Machine-learning estimates, not calculations

According to ML-predicted r2SCAN+rVV10, P42/mnm MgF2(100) on I-42d AgAlSe2(101) has a work of separation of 0.37 J/m².

At the ML-predicted r2SCAN+rVV10 level, a Pd(001) coating on NiSi2(111) (fluorite type) (remark: this method has passed no lab check, and failed one on pairs that react) shows a work of separation of 4.2 J/m².

At the ML-predicted r2SCAN+rVV10 level, Pm-3m CoAl(100) on P63/mmc TlInS2(0001) (remark: this method failed a lab check: work of separation) shows a work of separation of 1.14 J/m².

At the ML-predicted r2SCAN+rVV10 level, a film of hexagonal Mg(10-10) on monoclinic Ca3V2O8(100) (remark: this method failed a lab check: work of separation) shows a work of separation of 1.13 J/m².

At the ML-predicted r2SCAN+rVV10 level, a film of cubic GaAs(110) on cubic KMgF3(110) shows a work of separation of 0.77 J/m².

At the ML-predicted r2SCAN+rVV10 level, a film of NaCl-type TbAs(100) on hexagonal AuSn(10-11) shows a work of separation of 1.18 J/m².

According to ML-predicted r2SCAN+rVV10, a Ba(110) coating on SrVO3(110) (cubic perovskite type) (remark: this method has passed no lab check, and failed one on pairs that react) has a work of separation of 1.47 J/m².

According to ML-predicted r2SCAN+rVV10, a film of trigonal MgBe2N2(10-11) on rhombohedral InGaZnO4(11-20) has a work of separation of 1.58 J/m².

At the ML-predicted r2SCAN+rVV10 level, a film of rhombohedral Bi2Te3(0001) on trigonal MgAl2C2(10-11) shows a work of separation of 0.54 J/m².

According to ML-predicted r2SCAN+rVV10, a Pd(001) coating on Ca-terminated CaTiO3(010) (orthorhombic perovskite type) (remark: this method failed a lab check: a work of adhesion's change between two substrates) has a work of separation of 1.39 J/m².

At the ML-predicted r2SCAN+rVV10 level, P4/mmm TiAl(001) on Pnnm OsP2(101) (remark: this method failed a lab check: work of separation) shows a work of separation of 4.76 J/m².

At the ML-predicted r2SCAN+rVV10 level, a film of Chevrel-phase Mo3Te4(01-12) on orthorhombic LiB3O5(100) (remark: this method failed a lab check: work of separation) shows a work of separation of 0.52 J/m².